Sr<sub>2</sub>TiPdO<sub>6</sub> [#166]
functional: ML-r2SCAN shifted to the HSE06 gap
refractive index at 589 nm for light polarized along c: 2.68

Tl<sub>3</sub>MoF<sub>7</sub> [#127]
functional: ML-r2SCAN+U shifted to the HSE06 gap
refractive index at 589 nm for light polarized along c: 1.88

CsYTe<sub>2</sub> [#166]
functional: ML-r2SCAN shifted to the HSE06 gap + spin-orbit coupling
refractive index at 589 nm for light polarized along c: 2.60

TlLaSeS [#160]
functional: ML-r2SCAN+rVV10 shifted to the HSE06 gap
refractive index at 589 nm for light polarized along c: 2.85

Fr<sub>2</sub>RhF<sub>5</sub> [#123]
functional: ML-r2SCAN shifted to the HSE06 gap
refractive index at 589 nm for light polarized along c: 1.61

AgAu31S16 [R-3m]
functional: ML-r2SCAN shifted to the HSE06 gap
refractive index at 589 nm for light polarized along c: 3.12

LaMnVO<sub>6</sub> [#149]
functional: ML-r2SCAN+U shifted to the HSE06 gap
refractive index at 589 nm for light polarized along c: 2.45

Cs4TiTe4 [P42/nmc]
functional: ML-r2SCAN+rVV10 shifted to the HSE06 gap
refractive index at 589 nm for light polarized along c: 2.39

Pr<sub>2</sub>ZrS<sub>5</sub> [#62]
functional: ML-r2SCAN shifted to the HSE06 gap
refractive index at 589 nm for light polarized along c: 3.05

Bi<sub>2</sub>MgO<sub>4</sub> [#166]
functional: ML-r2SCAN+rVV10 shifted to the HSE06 gap
refractive index at 589 nm for light polarized along c: 2.33

BeZn2S3 [Imm2]
functional: ML-r2SCAN shifted to the HSE06 gap
refractive index at 589 nm for light polarized along c: 2.36

MgZnGe<sub>2</sub>As<sub>4</sub> [#82]
functional: ML-r2SCAN shifted to the HSE06 gap
refractive index at 589 nm for light polarized along c: 4.13

FrGa<sub>3</sub>(SeO<sub>3</sub>)<sub>2</sub>F<sub>6</sub> [#186]
functional: ML-r2SCAN shifted to the HSE06 gap
refractive index at 589 nm for light polarized along c: 1.61

CsKSiTeSe<sub>2</sub> [#12]
functional: ML-r2SCAN+rVV10 shifted to the HSE06 gap
refractive index at 589 nm for light polarized along c: 2.29

CdZnSbAs [Pca21]
functional: ML-r2SCAN shifted to the HSE06 gap
refractive index at 589 nm for light polarized along c: 5.18

TaTiMnNbW<sub>2</sub>O<sub>12</sub> [#2]
functional: ML-r2SCAN+U shifted to the HSE06 gap
refractive index at 589 nm for light polarized along c: 2.59

CsMnAlF<sub>6</sub> [#149]
functional: ML-r2SCAN+U shifted to the HSE06 gap
refractive index at 589 nm for light polarized along c: 1.39

Sr<sub>2</sub>LaV<sub>3</sub>O<sub>11</sub> [#14]
functional: ML-r2SCAN shifted to the HSE06 gap
refractive index at 589 nm for light polarized along c: 2.05

Ba<sub>2</sub>LaF<sub>7</sub> [#160]
functional: ML-r2SCAN shifted to the HSE06 gap
refractive index at 589 nm for light polarized along c: 1.55

MgGa<sub>2</sub>SiAs<sub>4</sub> [#121]
functional: ML-r2SCAN shifted to the HSE06 gap
refractive index at 589 nm for light polarized along c: 3.67

sodium orthoantimonate [#91]
functional: ML-r2SCAN shifted to the HSE06 gap
refractive index at 589 nm for light polarized along c: 1.74

Cu<sub>3</sub>NbOSe<sub>3</sub> [#160]
functional: ML-r2SCAN shifted to the HSE06 gap
refractive index at 589 nm for light polarized along c: 2.95

Ca<sub>6</sub>Y<sub>2</sub>Zr<sub>21</sub>O<sub>51</sub> [#61]
functional: ML-r2SCAN shifted to the HSE06 gap
refractive index at 589 nm for light polarized along c: 2.05

Li<sub>2</sub>MgTiW<sub>2</sub>O<sub>10</sub> [#163]
functional: ML-r2SCAN shifted to the HSE06 gap
refractive index at 589 nm for light polarized along c: 2.09